| crystal | method | remark | electron barrier from the first layer into the second [eV] |
|---|---|---|---|
| MgSe/Si0.875Sn0.125 on Si(001) | ML-HSE06 with spin–orbit coupling | this method failed a lab check | -0.38 |
| Al0.4375Ga0.5625As/In0.0625Al0.1875Ga0.75As on AlAs(001) | ML-HSE06 with spin–orbit coupling | this method failed a lab check | -0.29 |
| Al$_{0.5}$In$_{0.5}$P/Ge$_{0.15625}$Si$_{0.84375}$ heterostructure on GaAs$_{0.9375}$P$_{0.0625}$(001) | ML-HSE06 with spin–orbit coupling | this method failed a lab check | -0.55 |
| Sn$_{0.03125}$Ge$_{0.96875}$/Si heterostructure on AlAs(001) | ML-HSE06 with spin–orbit coupling | this method failed a lab check | -0.63 |
| InP/GaAs0.8125Sb0.1875 on GaAs(001) | ML-HSE06 with spin–orbit coupling | this method failed a lab check | 0.14 |
| In0.1875Ga0.8125As0.75P0.25/Al0.6875Ga0.3125As0.25Sb0.75 on ZnTe(001) | ML-HSE06 with spin–orbit coupling | this method failed a lab check | 1.03 |
| In$_{0.6875}$Ga$_{0.3125}$As$_{0.625}$P$_{0.375}$/In$_{0.875}$Ga$_{0.125}$As$_{0.375}$P$_{0.625}$ heterostructure on InP(001) | ML-HSE06 with spin–orbit coupling | this method failed a lab check | 0.06 |
| In$_{0.3125}$Ga$_{0.6875}$As$_{0.25}$P$_{0.75}$/In$_{0.5}$Al$_{0.5}$As$_{0.1875}$P$_{0.8125}$ heterostructure on Al$_{0.5625}$Ga$_{0.4375}$As(001) | ML-HSE06 with spin–orbit coupling | this method failed a lab check | 0.09 |